Estimates for ideal, clean interfaces

| compound | functional | remark | ideal work of separation [J/m^2] |
|---|---|---|---|
| Al(111) on CaWO4(001) (scheelite structure) | ML-estimated r2SCAN+rVV10 | this method failed a lab check: a work of adhesion's change between two substrates | 0.49 |
| HgPo(110)/Ta4AlC3(0001) interface | ML-estimated r2SCAN+rVV10 | - | 2.57 |
| ZrSiSe(001)/Ni2Si(001) interface | ML-estimated r2SCAN+rVV10 | - | 1.19 |
| Pm-3m ZrIr3(110) on P-3m1 Ti2O(0001) | ML-estimated r2SCAN+rVV10 | - | 6.24 |
| Cd(0001) on TiSi-ended Ti5Si3(0001) (Mn5Si3 structure) | ML-estimated r2SCAN+rVV10 | this method has passed no lab check, and failed one on pairs that react | 1.78 |
| ScB2(11-20)/Co2Si(100) interface | ML-estimated r2SCAN+rVV10 | - | 4.63 |
| TaO2(110)/ScAl3(111) interface | ML-estimated r2SCAN+rVV10 | - | 1.87 |
| Pt3Ge2(101)/Sr3SnO(100) interface | ML-estimated r2SCAN+rVV10 | - | 1.98 |
| CuAu(101)/Zr2Ni(101) interface | ML-estimated r2SCAN+rVV10 | - | 3.62 |
| t-HfO2(101)/Cu2ZnSiS4(010) interface | ML-estimated r2SCAN+rVV10 | - | 0.82 |
| LaMg3(110)/LaCrO3(001) interface | ML-estimated r2SCAN+rVV10 | this method failed a lab check: work of separation | 2.15 |
| Ag3PS4(100)/AuBr(001) interface | ML-estimated r2SCAN+rVV10 | - | 0.23 |